Properties predicted by machine learning for known or invented materials (not calculations):

ML-HSEsol run on Na3Y7Sn2Se8 (P1) finished: predicted band gap = 0.4 eV
ML-HSE run on CuBiP2S6 (P2/m) finished: predicted band gap = 2.1 eV
ML-HSE run on Li3YN2 (Ia-3) finished: predicted band gap = 3.1 eV
ML-DD-r2SCANH with spin-orbit coupling run on YMg3As3 (Pnma) finished: predicted band gap = 1.2 eV